| crystal | space group | method | result |
|---|---|---|---|
| GdHg₈Zn₇PSe₈Te₇ | R3m | ML-r²SCAN+rVV10 | energy of formation -0.5 eV/atom |
| Ba₂LaY₄H₄N₄ | Fmm2 | ML-r²SCAN | bulk modulus 71 GPa |